Machine-learning estimates, not calculations

formula, case, method, remark, (+1/0) level measured from the valence band maximum [eV]
zinc-blende GaAs, 1NN complex of one F atom in place of a host As atom with the C-on-As substitution, ML-predicted HSE06, shallow levels aren't counted, 0.96